# Approximate values from a learned model for real and hypothetical materials

a Pt(100) [Fm-3m]/W(111) [Im-3m] stack, coincidence cell 3 was studied in ML-r2SCAN+rVV10, where its contact potential difference equals 1.55 eV.